Estimated by a model fitted to DFT

Fm-3m InTe(100) on P63/mmc Hf(10-10) by ML-estimated r2SCAN+rVV10 -> work per unit area to separate the interface into two free surfaces 2.3 J m⁻²
P63/mmc Ti2AlC(0001) on P42/mnm CoGa3(111) by ML-estimated r2SCAN+rVV10 -> work per unit area to separate the interface into two free surfaces 3.9 J m⁻²
orthorhombic BaTiO$_{3}$ (100) covered by body-centered tetragonal In (101) by ML-estimated r2SCAN+rVV10 (remark: this method failed a lab check: work of separation) -> work per unit area to separate the interface into two free surfaces 0.7 J m⁻²
trigonal La$_{2}$O$_{2}$S (01$\bar{1}$1) covered by orthorhombic Ca$_{3}$VN$_{3}$ (010) by ML-estimated r2SCAN+rVV10 -> work per unit area to separate the interface into two free surfaces 0.8 J m⁻²
Pt (111) on top of Mo-terminated CuAl2-type Mo$_{2}$B (001) by ML-estimated r2SCAN+rVV10 (remark: this method has passed no lab check, and failed one on pairs that react) -> reversible work per unit area to separate the interface into two free surfaces 5.8 J m⁻²
tetragonal K$_{2}$UO$_{4}$ (001) covered by B2 TiRe (100) by ML-estimated r2SCAN+rVV10 (remark: this method failed a lab check: work of separation) -> work per unit area to separate the interface into two free surfaces 1.2 J m⁻²
orthorhombic AuSn$_{4}$ (110) covered by rhombohedral Ni$_{3}$Se$_{2}$ (10$\bar{1}$1) by ML-estimated r2SCAN+rVV10 -> work per unit area to separate the interface into two free surfaces 0.9 J m⁻²
trigonal CaZn$_{2}$P$_{2}$ (0001) covered by fcc Pt (111) by ML-estimated r2SCAN+rVV10 (remark: this method failed a lab check: work of separation) -> work per unit area to separate the interface into two free surfaces 2.2 J m⁻²
tetragonal AgTaF$_{6}$ (001) covered by cubic SnTe (100) by ML-estimated r2SCAN+rVV10 -> work per unit area to separate the interface into two free surfaces 0.5 J m⁻²
tetragonal Nb$_{4}$O$_{5}$ (100) covered by tetragonal MnGa (001) by ML-estimated r2SCAN+rVV10 -> work per unit area to separate the interface into two free surfaces 3.3 J m⁻²
orthorhombic Pd$_{7}$Se$_{4}$ (010) covered by cubic Laves phase PrPt$_{2}$ (100) by ML-estimated r2SCAN+rVV10 -> work per unit area to separate the interface into two free surfaces 3 J m⁻²
C15 PrMg$_{2}$ (100) covered by monoclinic Co$_{2}$Al$_{9}$ (001) by ML-estimated r2SCAN+rVV10 -> work per unit area to separate the interface into two free surfaces 2.7 J m⁻²
cubic C (111) covered by hexagonal SrAgP (0001) by ML-estimated r2SCAN+rVV10 -> work per unit area to separate the interface into two free surfaces 2.4 J m⁻²
cubic KBr (100) covered by hexagonal NiAs (10$\bar{1}$0) by ML-estimated r2SCAN+rVV10 (remark: this method failed a lab check: work of separation) -> work per unit area to separate the interface into two free surfaces 0.2 J m⁻²
In (101) on top of anti-rutile-type Ti$_{2}$N (101) by ML-estimated r2SCAN+rVV10 (remark: this method has passed no lab check, and failed one on pairs that react) -> reversible work per unit area to separate the interface into two free surfaces 2.5 J m⁻²
chalcopyrite AgAlTe$_{2}$ (110) covered by trigonal Sb$_{2}$Te (0001) by ML-estimated r2SCAN+rVV10 (remark: this method failed a lab check: work of separation) -> work per unit area to separate the interface into two free surfaces 0.2 J m⁻²
P63/mmc Ta4AlC3(0001) on Fm-3m NbN(100) by ML-estimated r2SCAN+rVV10 -> work per unit area to separate the interface into two free surfaces 3.1 J m⁻²
Pm-3m PbTiO3(100) on F-43m InAs(100) by ML-estimated r2SCAN+rVV10 -> work per unit area to separate the interface into two free surfaces 0.9 J m⁻²
P4/mmm MnPd(001) on R-3m RbTbSe2(10-11) by ML-estimated r2SCAN+rVV10 (remark: this method failed a lab check: work of separation) -> work per unit area to separate the interface into two free surfaces 1 J m⁻²
Pt (111) on top of FeB-type TiSi (110) by ML-estimated r2SCAN+rVV10 (remark: this method has passed no lab check, and failed one on pairs that react) -> reversible work per unit area to separate the interface into two free surfaces 4.3 J m⁻²
fcc Pb (100) covered by tetragonal TiGa$_{3}$ (112) by ML-estimated r2SCAN+rVV10 -> work per unit area to separate the interface into two free surfaces 1.3 J m⁻²
orthorhombic KAuO$_{2}$ (001) covered by fcc Th (110) by ML-estimated r2SCAN+rVV10 (remark: this method failed a lab check: work of separation) -> work per unit area to separate the interface into two free surfaces 0.2 J m⁻²
cubic Cu$_{3}$VS$_{4}$ (110) covered by cubic Ba$_{3}$SnO (110) by ML-estimated r2SCAN+rVV10 (remark: this method failed a lab check: work of separation) -> work per unit area to separate the interface into two free surfaces 1.9 J m⁻²
hexagonal TaB$_{2}$ (0001) covered by orthorhombic Cu$_{3}$Sn (001) by ML-estimated r2SCAN+rVV10 -> work per unit area to separate the interface into two free surfaces 3.4 J m⁻²
fcc Pb (111) covered by tetragonal V$_{3}$B$_{2}$ (100) by ML-estimated r2SCAN+rVV10 -> work per unit area to separate the interface into two free surfaces 2.5 J m⁻²
δ-UO$_{3}$ (110) covered by cubic RbCl (110) by ML-estimated r2SCAN+rVV10 -> work per unit area to separate the interface into two free surfaces 0.5 J m⁻²
Tl(0001) on TiAl-ended Ti3AlN(111) (antiperovskite structure) by ML-estimated r2SCAN+rVV10 (remark: this method has passed no lab check, and failed one on pairs that react) -> reversible work per unit area to separate the interface into two free surfaces 1.8 J m⁻²
R-3m RbNdS2(0001) on Fm-3m Li2Se(111) by ML-estimated r2SCAN+rVV10 -> work per unit area to separate the interface into two free surfaces 0.3 J m⁻²
Fm-3m Pt(110) on Fddd Ag2SO4(001) by ML-estimated r2SCAN+rVV10 (remark: this method failed a lab check: work of separation) -> work per unit area to separate the interface into two free surfaces 1.6 J m⁻²
P-62m TaN(11-20) on R-3m NiCl2(0001) by ML-estimated r2SCAN+rVV10 (remark: this method failed a lab check: work of separation) -> work per unit area to separate the interface into two free surfaces 0.3 J m⁻²
Ca(001) on YSi(111) (CrB structure) by ML-estimated r2SCAN+rVV10 (remark: this method has passed no lab check, and failed one on pairs that react) -> reversible work per unit area to separate the interface into two free surfaces 1.3 J m⁻²
orthorhombic Na$_{2}$S$_{5}$ (011) covered by B2 VTc (110) by ML-estimated r2SCAN+rVV10 (remark: this method failed a lab check: work of separation) -> work per unit area to separate the interface into two free surfaces 2.8 J m⁻²